Machine-learning estimates, not calculations

| crystal | functional | remark | result |
|---|---|---|---|
| cubic LaZn (110)/hexagonal ThIr₅ (0001) | surrogate r²SCAN+rVV10 | - | work of separation per unit area 4.43 J/m² |
| tetragonal CsAgO (100)/tetragonal barium ditelluride (101) | surrogate r²SCAN+rVV10 | - | work of separation per unit area 0.62 J/m² |
| sodium (110)/silicon carbide (110) (zinc blende type) interface | surrogate r²SCAN+rVV10 | this method failed its lab check | interface separation energy 1.17 J/m² |
| trigonal ditantalum nitride (11-2-1)/trigonal Hf₂N₂S (01-11) | surrogate r²SCAN+rVV10 | this method failed a lab check: work of separation | work of separation per unit area 2.34 J/m² |
| cubic ScRh₃ (110)/orthorhombic Ru₂Si (100) | surrogate r²SCAN+rVV10 | - | work of separation per unit area 5.05 J/m² |
| tetragonal Zr₃Ge (100)/orthorhombic scandium monogermanide (111) | surrogate r²SCAN+rVV10 | - | work of separation per unit area 2.51 J/m² |
| Fm-3m NaI(110) on Fd-3m MgAl2O4(110) | surrogate r²SCAN+rVV10 | - | work of separation per unit area 0.57 J/m² |
| cubic LaMg₃ (100)/hexagonal scandium diboride (0001) | surrogate r²SCAN+rVV10 | - | work of separation per unit area 3.96 J/m² |
| cubic niobium (110)/tetragonal indium (101) | surrogate r²SCAN+rVV10 | - | work of separation per unit area 2.71 J/m² |
| cubic copper (100)/rhombohedral CaSnF₆ (01-12) | surrogate r²SCAN+rVV10 | this method failed a lab check: work of separation | work of separation per unit area 0.56 J/m² |
| P63/mmc Tb(0001) on I41/amd TbVO4(100) | surrogate r²SCAN+rVV10 | this method failed a lab check: work of separation | work of separation per unit area 2.25 J/m² |
| cubic ScNi₂ (110)/cubic strontium titanate (110) | surrogate r²SCAN+rVV10 | this method failed a lab check: work of separation | work of separation per unit area 1.94 J/m² |
| lanthanum (111)/Co2Si-type dinickel silicide (210) interface | surrogate r²SCAN+rVV10 | this method has passed no lab check, and failed one on pairs that react | interface separation energy 3 J/m² |
| cubic VTc (111)/cubic ScPt₃ (111) | surrogate r²SCAN+rVV10 | - | work of separation per unit area 4.16 J/m² |
| lead (001)/W5Si3-type pentatungsten trisilicide (101) interface | surrogate r²SCAN+rVV10 | this method has passed no lab check, and failed one on pairs that react | interface separation energy 1.9 J/m² |
| Pca21 ZrO2(100) on Ibam Ba2ZnBi2(010) | surrogate r²SCAN+rVV10 | - | work of separation per unit area 0.78 J/m² |